{"formula": "Sc3Ti3N5", "sg": "P21/m", "case": "(10-2) surface plane", "xc": "an ML model of the study of adsorption in HSE06 (starting from r²SCAN's structures)", "adsorption energy of O by HSE06 [eV]": -2.93}
{"formula": "Sc5Ag11In4", "sg": "I4/m", "xc": "ML-r2SCAN", "shear modulus [GPa]": 30.3}
{"formula": "CuAsS2", "sg": "Pnma", "case": "(Cu_As + As_Cu) defect complex, charge: 0", "xc": "ML-r2SCAN", "energy to exchange two nearby atoms [eV]": 1.36}
{"formula": "K3ScBr6", "sg": "C2/c", "xc": "ML-r²SCAN+rVV10", "mean electron mass [m_e]": 12.2}
{"formula": "CaZnSnF6", "sg": "P312", "xc": "ML-HSE06", "electronic permittivity": 2.54}
{"formula": "Cs4BiSb3", "sg": "Pmn21", "case": "(010) surface", "xc": "ML-r2SCAN", "ionization energy [eV]": 2.10}
{"formula": "Sr2BeZnTe2O2", "sg": "Cmcm", "xc": "ML-r2SCAN", "static permittivity": 12.4}
{"formula": "Na2Sn3ON2", "sg": "Cm", "xc": "ML-r2SCAN", "energy of formation [eV/atom]": -0.52}
{"formula": "CaY3Ni4", "sg": "R-3c", "case": "(10-17) surface", "xc": "ML-r2SCAN", "surface energy [J/m2]": 1.06}
{"formula": "amorphous HfAlZrON (27.8 at.% Hf, 7 at.% Al, 1.8 at.% Zr, 50.7 at.% O and 12.7 at.% N)", "xc": "ML-r²SCAN+rVV10", "remark": "a learned potential made the glass", "density [g/cm³]": 8.61}
{"formula": "amorphous Ga19Ge35As46", "xc": "ML-r2SCAN", "remark": "a learned potential made the glass", "static dielectric constant": 19.3}
{"formula": "PbNbS2", "sg": "P63/mmc", "case": "(10-12) surface plane", "xc": "ML-r2SCAN", "adsorption energy of O by r2SCAN [eV]": -1.06}
{"formula": "AcCrBO5", "sg": "C2/c", "xc": "ML-HSE06", "estimated band gap [eV]": 1.46}
{"formula": "In0.4375Al0.125Ga0.4375P/In0.0625Ga0.9375As0.875P0.125 on GaAs(001)", "xc": "ML-HSE06 + SOC", "remark": "this method failed a lab check", "electron barrier from the first layer into the second [eV]": -0.30}
{"formula": "Mn8Ir", "sg": "I4/mmm", "xc": "ML-r2SCAN", "energy of formation [eV/atom]": -0.13}
{"formula": "Cs3Rb3CaI4Br4", "sg": "C2", "xc": "ML-r²SCAN+rVV10", "mean electron mass [m_e]": 0.40}
{"formula": "Ba in Pt at 400 K", "xc": "ML-r2SCAN", "free energy of segregation to grain boundaries [eV]": -2.00}
{"formula": "Mn7Pd3Pt6Br2O24", "sg": "P-1", "xc": "ML-r²SCAN+U", "bulk modulus [GPa]": 149}
{"formula": "Ca solute in Al at 800 K", "xc": "ML-r2SCAN", "free energy of segregation to grain boundaries [eV]": -1.06}
{"formula": "Cu3Ta on an a-HfO2 substrate", "xc": "ML-r2SCAN", "remark": "a learned potential made the glass", "unrelaxed work of separation [J/m²]": 1.54}
{"formula": "MgP6C8F36", "sg": "Cm", "xc": "ML-r²SCAN+rVV10", "hole mass [m_e]": 15.2}
{"formula": "Sc3Te4", "sg": "I-43d", "xc": "ML-PBEsol + SOC", "phonon-limited resistivity at 300 K [μΩ cm]": 167}
{"formula": "HfSn deposited on ZnO (0001)", "xc": "ML-r²SCAN with HSE06 band edges", "remark": "this method failed a lab check", "electron barrier [eV]": -0.78}
{"formula": "amorphous silicon scandium aluminum oxide (Sc/(Si+Sc+Al) = 0.27, Al/(Si+Sc+Al) = 0.08)", "xc": "ML-r2SCAN", "remark": "a learned potential made the glass", "estimated gap with tail states [eV]": 4.34}